Estimates for ideal, clean interfaces

ML-r2SCAN+rVV10 run on ruthenium (101̄0)/technetium (101̄0) junction finished: work per unit area to separate the interface into two free surfaces = 6.62 J/m²
ML-r2SCAN+rVV10 run on ruthenium aluminide (110)/Ti₅Se₄ (100) junction finished: work per unit area to separate the interface into two free surfaces = 1.85 J/m²
ML-r2SCAN+rVV10 run on P63/mmc WB2(0001) on Pnma Co2Si(100) finished: work per unit area to separate the interface into two free surfaces = 5.49 J/m²
ML-r2SCAN+rVV10 run on LaCuO₃ (101̄4)/LuIr₂ (110) junction finished: work per unit area to separate the interface into two free surfaces = 4.27 J/m²